Surrogate-model predictions

[surrogate HSE06] sapphire (Al2O3), Fe on Al's site next to Ti on Al's site: energy gain upon Fe_Al(-1) + Ti_Al(0) → Fe_Al–Ti_Al(-1) = 0.32 eV
[surrogate HSE06] diamond cubic Si (Fd-3m), complex of substitutional O on the Si sublattice and a Mn interstitial: binding energy associated with O_Si(0) + Mn_i(0) → O_Si–Mn_i(0) = 2.15 eV
[surrogate HSE06] 3C-SiC, Bi on C's site next to interstitial Ni: pair binding energy (Bi_C(+1) + Ni_i(+1) → Bi_C–Ni_i(+2)) = -0.14 eV
[ML-predicted HSE06] tungstenite (WS2) (P63/mmc), single O interstitial and a vacancy on the W sublattice on neighbouring sites: binding energy for v_W(0) + O_i(0) → v_W–O_i(0) = 1.35 eV
[ML-HSE06] β-Ga2O3, Li on Ga's site next to Ta on Ga's site: binding energy (positive if they attract) (Li_Ga(-1) + Ta_Ga(+2) → Li_Ga–Ta_Ga(+1)) = 1.33 eV
[ML-predicted HSE06] m-ZrO2, single Se atom replacing O as a nearest neighbour of substitutional Ba on the Zr site: fixed-charge binding energy for Ba_Zr(-2) + Se_O(0) → Ba_Zr–Se_O(-2) = 0.55 eV
[ML-estimated HSE06] litharge-type SnO, complex of the F interstitial and Cl at an interstitial site at nearest-neighbour separation: binding energy of the pair in charge state 0 = 0.71 eV
[surrogate HSE06] wurtzite GaN (P63mc), nearest-neighbor pair of an extra, interstitial fluorine atom and strontium replacing a gallium atom: charge-neutral pair binding energy = 1.4 eV
[estimated HSE06] monoclinic HfO2, complex of F occupying one O site and one Li atom in place of a host Hf atom at nearest-neighbour separation: fixed-charge binding energy (q = -2) = 1.43 eV
[estimated HSE06] wurtzite AlN (P63mc), Al on N's site next to interstitial N: binding energy with pair and constituents neutral = 4.24 eV
[ML-predicted HSE06] 2H-WSe2, Fe_W substitution paired with Mn at a W site: energy lowering upon pairing, Fe_W(0) + Mn_W(-1) → Fe_W–Mn_W(-1) = 0.3 eV
[ML-predicted HSE06] alpha-quartz SiO2, substitutional C on the O site in the first coordination shell of one Li atom in an interstitial position: Fermi-level-dependent binding energy at mid-gap = 0.57 eV
[ML-estimated HSE06] bulk 2H-MoS2, Se on S's site next to interstitial Na: reaction energy gain for Se_S(0) + Na_i(+1) → Se_S–Na_i(+1) = -0.06 eV
[estimated HSE06] hafnon, HfSiO4, H interstitial in the first coordination shell of an interstitial Co atom: binding energy associated with Co_i(+3) + H_i(+1) → Co_i–H_i(+4) = -1.03 eV
[ML-predicted HSE06] crystalline InGaZnO4, with Ga and Zn ordered in rows, As_Ga-O_i pair: energy released by the reaction As_Ga(+2) + O_i(0) → As_Ga–O_i(+2) = -0.1 eV
[ML-HSE06] ZnTe (F-43m), Ag on Zn's site next to interstitial O: complex binding energy, Ag_Zn(-1) + O_i(0) → Ag_Zn–O_i(-1) = 0.08 eV